# Predictions of a model fitted to DFT for real and hypothetical materials (not simulated directly)

Ga6 K2 Pd1 in C2/m, monoclinic was studied in ML-r2SCAN, where its Drude plasma energy ħΩ_p equals 3.69 eV.
Within ML-r2SCAN, Br6 Na1 Pb1 Y1 in Pbca, orthorhombic is found to have an electronic dielectric permittivity εel (r2SCAN meta-GGA) of 3.65.
ordered InTe0.5S0.5 in P4mm, tetragonal was studied in ML-r²SCAN+rVV10, where its shear modulus μ equals 15.7 GPa.
Co1 O2 Sr1 in P63/mmc, hexagonal was studied in ML-TASK, where its estimated bandgap equals 1.34 eV.
Within ML-r2SCAN, amorphous SiO2/HfO2 with an oxide layer of Ag, at 10.9×10¹⁴ cations/cm² (remark: a learned potential made the glass; this method failed a lab check; the HfO2 is largely crystalline) is found to have a Vt shift of -0.945 V.
Within ML-r2SCAN, K2 Si1 Te5 in I4/mcm, tetragonal (remark: without LO-TO splitting) is found to have a top zone-centre optical mode of 344 1/cm.
Within ML-HSE06 with spin–orbit coupling, AlAs0.375P0.625/AlAs0.5P0.5 on Ge(001) (remark: this method failed a lab check) is found to have a valence band offset Ev(AlAs0.375P0.625) − Ev(AlAs0.5P0.5) of -0.03 eV.
a-Al0.62Si0.19Ti0.19Ox was studied in ML-r²SCAN+rVV10 (remark: a learned potential made the glass), where its Young's modulus equals 128 GPa.
Sc2SnSe4 in C2/m was studied in ML-r²SCAN+rVV10, where its shear modulus μ equals 26.6 GPa.
Within an ML model of the study of adsorption in HSE06 (starting from r²SCAN+rVV10's structures), the (0 0 1) face of Ag2 Mg1 S4 Si1 in I-42m, tetragonal is found to have a HSE06-calculated sulfur adsorption energy ΔE_S of 1.24 eV.
the AlSb/Cd0.125Mg0.875Se heterojunction on a (001) GaP0.1875Sb0.8125 substrate was studied in ML-HSE06 with spin–orbit coupling (remark: this method failed a lab check), where its valence band offset Ev(AlSb) − Ev(Cd0.125Mg0.875Se) equals 2.15 eV.
Ag(110) on La2Zr2O7(110) was studied in ML-r²SCAN+rVV10 (remark: this method failed a lab check), where its work of interfacial separation equals 0.65 J m-2.
Within ML-r²SCAN+rVV10, Ba1 H4 O4 P2 in Ccce, orthorhombic is found to have a mh* of 2.50 m₀.
Within ML-r²SCAN+U, the (3 0 -1) face of Cr1 Li4 O6 Sb1 in C2, monoclinic is found to have an IP of 4.72 eV.
Within ML-r2SCAN, O12 Se1 W3 in P1, triclinic is found to have a direction-averaged phonon thermal conductivity of the isotopically pure crystal at 300 K from the Boltzmann transport equation with r2SCAN of 7.6 W/m·K.
Within ML-r2SCAN, a dilute Ag dopant in Zr in P63/mmc, hexagonal is found to have an enthalpy of dissolution of the solute from its elemental form of 0.29 eV.